Estimates, from a fitted model

For each compound: ML-estimated highest phonon frequency [cm-1]; ML-estimated thermal expansion coefficient [10⁻⁶/K]; ML-estimated bulk modulus [GPa]; ML-estimated average atomic volume [Å³]; ML-estimated melting point [K]
FeInBa$_2$O$_5$ is 686 10.8 108 15.81 1869
In0.34Nb0.51CoSb is 283 9.9 130 18.33 1412
GeSnO$_3$ is 720 13.2 28.1 15.04 1145
Ga$_4$Cr$_2$ZnMn$_2$Se$_{12}$ is 305 8.4 48.2 23.7 1280
Rb$_2$GeCl$_6$ is 343 39.5 13.2 27.2 734
Ce$_3$TiSb$_4$Pd$_4$ is 214 13.3 86 22.9 1504
Zr$_6$Cr$_3$Ca$_3$NO$_7$ is 574 9.9 150 14.11 2105
MgNdAsO is 429 11.8 83 19.19 2030